Neural-network predictions for possibly hypothetical materials:

| Crystal | Space group | Method | Result |
|---|---|---|---|
| Hf4Al3Ni2Sn3 | R-3m | ML-r2SCAN meta-GGA | states at the Fermi level 0.38 per eV per atom |
| CaIr2Al2B | P4/mmm | ML-r2SCAN meta-GGA | universal anisotropy index 0.6 |
| CaThZn16Ga4Au18 | R-3m | ML-r2SCAN meta-GGA | absorption of a small sphere in water (700 to 1350 nm) 2.7 μm²/μm³ |
| CeLuO2Se | I4mm | ML-r2SCAN meta-GGA | distance to the next conduction band of its spin 0.2 eV |